Estimated by a model fitted to DFT

ML-estimated r2SCAN gives Niᵢ diffusion in monoclinic ZrO₂ in #14 (singly positive) a migration barrier of 2.53 eV. ML-estimated r2SCAN gives vacancy-assisted diffusion of substitutional Nb on B sites in zinc-blende BN in #216 (singly negative) a migration barrier of 3.81 eV. ML-predicted HSE06 predicts that Si migration by the vacancy mechanism in GaP in F-43m (zinc-blende, on P's site, paired with a vacancy of P, charge 0) has a migration barrier of 2.79 eV. ML-predicted r2SCAN gives vacancy-assisted diffusion of substitutional Te on O sites in θ-Al₂O₃ in #12 (doubly positive) a migration barrier of 2.93 eV. surrogate r2SCAN predicts that P migration by the vacancy mechanism in MgO in Fm-3m (rock-salt, on O's site, paired with a vacancy of O, charge +1) has a migration barrier of 2.95 eV. ML-estimated r2SCAN predicts that Snᵢ diffusion in diamond-cubic Si in #227 (singly positive) has a migration barrier of 1.2 eV. surrogate r2SCAN gives Ptᵢ diffusion in cuprite Cu₂O in #224 (singly positive) a migration barrier of 0.83 eV. estimated r2SCAN predicts that Scᵢ diffusion in orthorhombic YF₃ in #62 (triply positive) has a migration barrier of 1.89 eV. ML-r2SCAN gives Al migration by the interstitial mechanism in HfZrO4 in Pc (ordered ferroelectric, charge +1) a migration barrier of 2.02 eV. estimated HSE06 predicts that Pᵢ diffusion in 3C-SiC in #216 (singly positive) has a migration barrier of 2.01 eV. estimated r2SCAN gives Cuᵢ diffusion in α-quartz GeO₂ in #152 (net charge 0) a migration barrier of 0.23 eV. ML-r2SCAN gives Clᵢ diffusion in bulk 2H-MoS₂ in #194 (singly negative) a migration barrier of 0.83 eV. ML-predicted r2SCAN gives vacancy-assisted diffusion of substitutional K on Pt sites in fcc Pt in #225 a migration barrier of 2.03 eV. ML-r2SCAN predicts that vacancy-assisted diffusion of substitutional Ta on Ge sites in diamond-cubic Ge in #227 (doubly positive) has a migration barrier of 1.66 eV. surrogate HSE06 predicts that Crᵢ diffusion in bulk 2H-WS₂ in #194 (singly positive) has a migration barrier of 0.93 eV. estimated HSE06 gives Auᵢ diffusion in β-Ga₂O₃ in #12 (triply positive) a migration barrier of 1.14 eV. ML-predicted r2SCAN predicts that Ptᵢ diffusion in zinc-blende ZnS in #216 (net charge 0) has a migration barrier of 0.78 eV. ML-predicted r2SCAN predicts that Sn migration by the interstitial mechanism in AlAs in F-43m (zinc-blende, charge 0) has a migration barrier of 1 eV. ML-estimated r2SCAN gives vacancy-assisted diffusion of substitutional La on B sites in zinc-blende BAs in #216 (singly positive) a migration barrier of 4.18 eV.